Properties predicted by machine learning for possibly hypothetical materials (not calculations):

an ML model of a dielectric-dependent hybrid + SOC run on interface of BiYO₃ with lanthanum scandate, coherently strained to (001)-oriented K₀.₅Ag₀.₅TaO₃ (remark: this method failed a lab check) finished: conduction band offset Ec(second layer) − Ec(first layer) = 1.52 eV
an ML model of a dielectric-dependent hybrid + SOC run on interface of lead zirconate with SrHf₀.₅Ge₀.₅O₃, coherently strained to (001)-oriented CaHf₀.₇₅Ti₀.₂₅O₃ (remark: this method failed a lab check) finished: conduction band offset Ec(second layer) − Ec(first layer) = 2.47 eV
an ML model of a dielectric-dependent hybrid + SOC run on PbHf0.75Ge0.25O3/KTa0.75Nb0.25O3 on LaLuO3(001) (remark: this method failed a lab check) finished: conduction band offset Ec(second layer) − Ec(first layer) = -0.71 eV
an ML model of a dielectric-dependent hybrid + SOC run on interface of β-Al₀.₅Ga₁.₅O₃ with β-Al₀.₇₅In₀.₂₅GaO₃, coherently strained to (001)-oriented β-Al₀.₂₅In₀.₂₅Ga₁.₅O₃ (remark: this method failed a lab check) finished: conduction band offset Ec(second layer) − Ec(first layer) = 0.08 eV
an ML model of a dielectric-dependent hybrid + SOC run on interface of β-In₀.₅Ga₁.₅O₃ with β-Al₀.₅Ga₁.₅O₃, coherently strained to (001)-oriented β-Ga₂O₃ (remark: this method failed a lab check) finished: conduction band offset Ec(second layer) − Ec(first layer) = 0.71 eV
an ML model of a dielectric-dependent hybrid + SOC run on interface of β-In₀.₅Ga₁.₅O₃ with β-Al₁.₂₅In₀.₂₅Ga₀.₅O₃, coherently strained to (010)-oriented β-Ga₂O₃ (remark: this method failed a lab check) finished: conduction band offset Ec(second layer) − Ec(first layer) = 1.26 eV
an ML model of a dielectric-dependent hybrid + SOC run on interface of PbHf₀.₅Sn₀.₅O₃ with KTa₀.₇₅Sb₀.₂₅O₃, coherently strained to (001)-oriented GdScO₃ (remark: this method failed a lab check) finished: conduction band offset Ec(second layer) − Ec(first layer) = -0.18 eV
an ML model of a dielectric-dependent hybrid + SOC run on AgNbO3/AgTa0.25Nb0.75O3 on NaSbO3(001) (remark: this method failed a lab check) finished: conduction band offset Ec(second layer) − Ec(first layer) = 0.09 eV
an ML model of a dielectric-dependent hybrid + SOC run on CaZrO3/LaAl0.75Sc0.25O3 on CaTiO3(001) (remark: this method failed a lab check) finished: conduction band offset Ec(second layer) − Ec(first layer) = 0.27 eV
an ML model of a dielectric-dependent hybrid + SOC run on SrZr0.5Sn0.5O3/LaGa0.5Sc0.5O3 on PrScO3(001) (remark: this method failed a lab check) finished: conduction band offset Ec(second layer) − Ec(first layer) = 0.33 eV
an ML model of a dielectric-dependent hybrid + SOC run on β-Al1.5In0.25Ga0.25O3/β-AlGaO3 on β-Al0.5Ga1.5O3(001) (remark: this method failed a lab check) finished: conduction band offset Ec(second layer) − Ec(first layer) = 0.05 eV
an ML model of a dielectric-dependent hybrid + SOC run on interface of β-In₀.₂₅Ga₁.₇₅O₃ with β-Al₁.₅In₀.₅O₃, coherently strained to (001)-oriented β-Ga₂O₃ (remark: this method failed a lab check) finished: conduction band offset Ec(second layer) − Ec(first layer) = 0.95 eV
an ML model of a dielectric-dependent hybrid + SOC run on interface of Sr₀.₅Ca₀.₅TiO₃ with Y₀.₅Bi₀.₅ScO₃, coherently strained to (001)-oriented NaSbO₃ (remark: this method failed a lab check) finished: conduction band offset Ec(second layer) − Ec(first layer) = 1.42 eV
an ML model of a dielectric-dependent hybrid + SOC run on interface of Ba₀.₅Sr₀.₅HfO₃ with K₀.₅Ag₀.₅NbO₃, coherently strained to (001)-oriented Ba₀.₅Sr₀.₅HfO₃ (remark: this method failed a lab check) finished: conduction band offset Ec(second layer) − Ec(first layer) = -2.59 eV
an ML model of a dielectric-dependent hybrid + SOC run on interface of β-Al₀.₅In₀.₅GaO₃ with β-Al₀.₂₅In₀.₂₅Ga₁.₅O₃, coherently strained to (010)-oriented β-Al₁.₂₅In₀.₅Ga₀.₂₅O₃ (remark: this method failed a lab check) finished: conduction band offset Ec(second layer) − Ec(first layer) = 0.09 eV
an ML model of a dielectric-dependent hybrid + SOC run on interface of SrSn₀.₂₅Ti₀.₇₅O₃ with Ba₀.₅Pb₀.₅HfO₃, coherently strained to (001)-oriented Y₀.₅Bi₀.₅GaO₃ (remark: this method failed a lab check) finished: conduction band offset Ec(second layer) − Ec(first layer) = 0.76 eV
an ML model of a dielectric-dependent hybrid + SOC run on LaScO3/La0.5Y0.5InO3 on PrScO3(001) (remark: this method failed a lab check) finished: conduction band offset Ec(second layer) − Ec(first layer) = -1.26 eV
an ML model of a dielectric-dependent hybrid + SOC run on interface of silver niobate with BiGaO₃, coherently strained to (001)-oriented GdScO₃ (remark: this method failed a lab check) finished: conduction band offset Ec(second layer) − Ec(first layer) = 0.98 eV
an ML model of a dielectric-dependent hybrid + SOC run on β-Ga2O3/β-AlInO3 on β-AlGaO3(010) (remark: this method failed a lab check) finished: conduction band offset Ec(second layer) − Ec(first layer) = -0.08 eV
an ML model of a dielectric-dependent hybrid + SOC run on β-AlGaO3/β-Al1.5Ga0.5O3 on β-Al0.25In0.25Ga1.5O3(001) (remark: this method failed a lab check) finished: conduction band offset Ec(second layer) − Ec(first layer) = 0.36 eV
an ML model of a dielectric-dependent hybrid + SOC run on PbSn0.5Ti0.5O3/SrSn0.25Ti0.75O3 on LaScO3(001) (remark: this method failed a lab check) finished: conduction band offset Ec(second layer) − Ec(first layer) = -0.21 eV
an ML model of a dielectric-dependent hybrid + SOC run on PbTiO3/SrZr0.25Ti0.75O3 on SrTiO3(001) (remark: this method failed a lab check) finished: conduction band offset Ec(second layer) − Ec(first layer) = 0.13 eV
an ML model of a dielectric-dependent hybrid + SOC run on interface of lead titanate with silver niobate, coherently strained to (001)-oriented Ba₀.₅Pb₀.₅HfO₃ (remark: this method failed a lab check) finished: conduction band offset Ec(second layer) − Ec(first layer) = -0.34 eV
an ML model of a dielectric-dependent hybrid + SOC run on interface of La₀.₅Bi₀.₅Ga₀.₅Sc₀.₅O₃ with Sr₀.₅Pb₀.₅Hf₀.₅Ti₀.₅O₃, coherently strained to (001)-oriented SrTiO₃ (remark: this method failed a lab check) finished: conduction band offset Ec(second layer) − Ec(first layer) = -0.43 eV